Formula & Theory & Remark & ΔVth [V] \\
\hline
stack with a mixed oxide of neodymium (50%) and technetium (50%) between amorphous SiO2 and amorphous HfO2 & ML-r²SCAN & a learned potential made the glass; this method failed a lab check; the HfO2 is largely crystalline & -0.409 \\
stack with a mixed oxide of aluminum (75%) and rubidium (25%) between amorphous SiO2 and amorphous HfO2 & ML-r²SCAN & a learned potential made the glass; this method failed a lab check; the HfO2 is largely crystalline & -0.569 \\
stack with a mixed oxide of polonium (75%) and niobium (25%) between amorphous SiO2 and amorphous HfO2 & ML-r²SCAN & a learned potential made the glass; this method failed a lab check; the HfO2 is largely crystalline & -0.855 \\
stack with a mixed oxide of barium (75%) and phosphorus (25%) between amorphous SiO2 and amorphous HfO2 & ML-r²SCAN & a learned potential made the glass; this method failed a lab check; the HfO2 is largely crystalline & -1.179 \\